crystal & symmetry & method & conduction-band effective mass [mₑ] \\
\hline
Tl$_2$(SH)Cl & P2$_1$/m, no. 11 & ML-r2SCAN+rVV10 & 0.35 \\
RbLi2Bi3Se6 & C2/m & ML-r2SCAN+rVV10 & 0.267 \\
Pr$_2$CuRuSe$_2$O$_4$ & P2$_1$/c, no. 14 & ML-r2SCAN+U & 2.71 \\
La15MoO16Se4S8 & Pmm2 & ML-r2SCAN meta-GGA & 3.3 \\
C5H5BO4 & P21/c & ML-r2SCAN+rVV10 & 5.0 \\
NiZnGeO$_4$ & P4$_1$22, no. 91 & ML-r2SCAN meta-GGA & 0.31 \\
Cs$_2$(O$_2$)F$_6$ & P1, no. 1 & ML-r2SCAN meta-GGA & 7.7 \\
Cs$_3$TeS$_2$ & P$\bar{6}$2m, no. 189 & ML-r2SCAN+rVV10, without spin-orbit coupling, over all directions & 0.48 \\